# Neural-network predictions for possibly hypothetical materials (not first-principles results)

## Pm-3m CsCl(110) on P-4m2 InGaAs2(001) [zincblende (100)]
ML-r2SCAN+rVV10 with HSE06 band edges results
VBM of CsCl relative to InGaAs2: -3.45 eV

## PbBrF(001) [P4/nmm] on top of La2O2Te(102) [I4/mmm]
ML-r2SCAN+rVV10 with HSE06 band edges results
VBM of PbBrF relative to La2O2Te: -3.42 eV

## K2S3(110) [Cmc21] on top of LaYO3(100) [Pnma]
ML-r2SCAN+rVV10 with HSE06 band edges results
VBM of K2S3 relative to LaYO3: 1.35 eV

## ZnAl2Se4(100) [I-4] on top of Y2Ti2O7(110) [Fd-3m], coincidence cell 2
ML-r2SCAN+rVV10 with HSE06 band edges results
VBM of ZnAl2Se4 relative to Y2Ti2O7: -0.17 eV

## LaCuO2(01-12) [R-3m] on top of CsF(100) [Fm-3m]
ML-r2SCAN+rVV10 with HSE06 band edges results
VBM of LaCuO2 relative to CsF: 3.55 eV

## Fd-3m Y2Ti2O7(110) on C2/c BiVO4(010)
ML-r2SCAN+rVV10 with HSE06 band edges results
VBM of Y2Ti2O7 relative to BiVO4: -0.40 eV

## Nd2O2S(01-11) [P-3m1] on top of MgB7(010) [Imma]
ML-r2SCAN+rVV10 with HSE06 band edges results
remark: 4f levels left out
VBM of Nd2O2S relative to MgB7: -1.96 eV

## LiF(100) [Fm-3m] on top of CsPbBr3(010) [Pnma]
ML-r2SCAN+rVV10 with HSE06 band edges results
VBM of LiF relative to CsPbBr3: -4.04 eV

## Sb2AsS2(20-1) [C2/m] on top of BeO(11-20) [P63mc]
ML-r2SCAN+rVV10 with HSE06 band edges results
VBM of Sb2AsS2 relative to BeO: 4.23 eV

## Pnma SrCaSi(100) on P63/mmc GaS(0001)
ML-r2SCAN+rVV10 with HSE06 band edges results
VBM of SrCaSi relative to GaS: 1.96 eV

## MoS2(0001) [P63/mmc] on top of SiC2N4(100) [Pn-3m]
ML-r2SCAN+rVV10 with HSE06 band edges results
VBM of MoS2 relative to SiC2N4: 1.76 eV

## P63mc GaN(10-10) on P42/mnm GeO2(110)
ML-r2SCAN+rVV10 with HSE06 band edges results
VBM of GaN relative to GeO2: 2.06 eV

## Fd-3m MgAl2O4(100) on P-62m CaAgAs(10-10)
ML-r2SCAN+rVV10 with HSE06 band edges results
VBM of MgAl2O4 relative to CaAgAs: -4.74 eV

## B6As(10-11) [R-3m] on top of SiC(110) [F-43m], coincidence cell 2
ML-r2SCAN+rVV10 with HSE06 band edges results
VBM of B6As relative to SiC: 0.04 eV

## SnNb2O6(100) [C2/c] on top of CuGaSe2(110) [I-42d], coincidence cell 2
ML-r2SCAN+rVV10 with HSE06 band edges results
VBM of SnNb2O6 relative to CuGaSe2: -0.70 eV

## I-42d CuAlS2(101) on F-43m CdTe(110)
ML-r2SCAN+rVV10 with HSE06 band edges results
VBM of CuAlS2 relative to CdTe: -0.36 eV

## AlAs(110) [F-43m] on top of AlAs(100) [F-43m], coincidence cell 2
ML-r2SCAN+rVV10 with HSE06 band edges results
VBM of the film relative to the substrate: -0.02 eV

## MgSe(100) [Fm-3m] on top of GaAs(110) [F-43m], coincidence cell 2
ML-r2SCAN+rVV10 with HSE06 band edges results
VBM of MgSe relative to GaAs: -1.19 eV

## TiCoSb(110) [F-43m] on top of GeAsSe(001) [Pnna]
ML-r2SCAN+rVV10 with HSE06 band edges results
VBM of TiCoSb relative to GeAsSe: 0.69 eV

## SnO2(101) [P42/mnm] on top of FeBO3(10-14) [R-3c]
ML-r2SCAN+rVV10 with HSE06 band edges results
VBM of SnO2 relative to FeBO3: -0.16 eV

## CaPdF6(01-12) [R-3] on top of NiF2(101) [P42/mnm]
ML-r2SCAN+rVV10 with HSE06 band edges results
VBM of CaPdF6 relative to NiF2: -1.46 eV

## Bi2Sn2O7(110) [Fd-3m] on top of Sr2NI(10-14) [R-3m]
ML-r2SCAN+rVV10 with HSE06 band edges results
VBM of Bi2Sn2O7 relative to Sr2NI: -2.03 eV

## MoTe2(0001) [P63/mmc] on top of WSe2(0001) [P63/mmc]
ML-r2SCAN+rVV10 with HSE06 band edges results
VBM of MoTe2 relative to WSe2: -0.04 eV

## BaSiF6(11-20) [R-3m] on top of CdTe(110) [F-43m]
ML-r2SCAN+rVV10 with HSE06 band edges results
VBM of BaSiF6 relative to CdTe: -5.05 eV